Compound; Space group; Theory; Remark; Result
Hg1 O3 Zn2(010); Imm2; ML-DFT (r2SCAN); -; valence band maximum below the vacuum level 5.91 eV
Mo1 Nb3 S8 Tm1(110); Cmcm; ML-DFT (r2SCAN); 4f levels left out; valence band maximum below the vacuum level 4.67 eV
Nd2ZnGeO6; R-3; ML-DD-RSH-CAM with spin-orbit coupling; 4f levels left out; estimated band-gap energy 6.49 eV
Cu2 Lu1 Sc1 Te4; C2/c; ML-DFT (r2SCAN); -; shear modulus 26.1 GPa